About these data: all values are estimated by a machine-learned model of the named method and are neither calculated nor measured. Some random noise has been added.

What does ML-estimated r²SCAN give for the relaxed work of separation of Nb(110)/Ta2B(101) with nitrogen at 6.9 atoms per nm² between film and substrate (remark: not checked against measurements)? 3.7 J/m².
Method: ML-estimated r²SCAN; property: work of separation after relaxation; structure: Pd-terminated PdCoO2(0001) covered first with 3.6 atoms of sulfur per square nanometre and then with Pd(001) (remark: not checked against measurements); value: about 2.68 J/m².
The ML-estimated r2SCAN+rVV10 result for the work of separation after relaxation of the Na(110)/Si-terminated CoSi(111) boundary decorated with 8.3 chlorine atoms per square nanometre (remark: this method has passed no lab check, and failed one on pairs that react) is about 1.61 J/m².
For the interface between Rh(111) and Hf-terminated SrHfO3(101) containing phosphorus at 0.38 monolayer coverage (remark: this method failed a lab check: a work of adhesion's change between two substrates), the film-substrate work of separation (including relaxation, with the impurity remaining on the surface where it is more stable) expected from ML-estimated r2SCAN+rVV10 is 0.8 J/m².
The ML-estimated r2SCAN+rVV10 number for the relaxed work of separation of an interface holding sulfur at a dose of 1.2e15 cm^-2 between Au(001) and MoO2(010) (remark: this method has passed no lab check, and failed one on pairs that react) is 0.59 J/m².
Using ML-estimated r2SCAN+rVV10, we find that the relaxed adhesion energy (work per area to split the interface, minimized over which surface keeps the impurity) for Cu(111) on MgGa2O4(001) with boron at an areal density of 5.8 nm^-2 where the two meet (remark: this method failed a lab check: a work of adhesion's change between two substrates) is 1.23 J/m².
With ML-estimated r2SCAN+rVV10, the relaxed work of separation (impurity left on the energetically preferred surface) for NiAl(110) on ThO2(111) with sulfur at 12.7 atoms per nm² trapped beneath the film (remark: this method failed a lab check: a work of adhesion's change between two substrates) is about 0.4 J/m².
The ML-estimated r2SCAN+rVV10 number for the relaxed film-substrate work of separation of the Al(111)/LaB6(111) stack with 1.2e15 sulfur atoms per square centimetre between the layers (remark: this method has passed no lab check, and failed one on pairs that react) is about 1.1 J/m².
ML-estimated r²SCAN puts the relaxed film-substrate work of separation for the interface between Pb(001) and Ti-terminated Ti2AlC(0001) containing an amount of carbon equivalent to 1.38 ML (remark: not checked against measurements) at about 0.9 J/m².
For tetragonal zirconia-type HfO2(101) covered first with an amount of carbon equivalent to 0.90 ML and then with Rh(001) (remark: this method failed a lab check: a work of adhesion's change between two substrates), the relaxed separation work at the ML-estimated r2SCAN+rVV10 level of theory is 0.3 J/m².
If ML-estimated r²SCAN is used for the CuAu(101)/Ni2Si(210) stack with chlorine at an areal density of 12.1 nm^-2 between the layers (remark: not checked against measurements), the resulting relaxed interfacial work of separation is 1.3 J/m².
The ML-estimated r2SCAN+rVV10 value of the relaxed work of separation (cost per unit area of detaching the film, with the impurity on the more favourable face) for Ti-terminated Ti2AlC(0001) coated with Pt(111), with 3.5e14 boron atoms per square centimetre at the boundary (remark: this method has passed no lab check, and failed one on pairs that react) is 6.2 J/m².
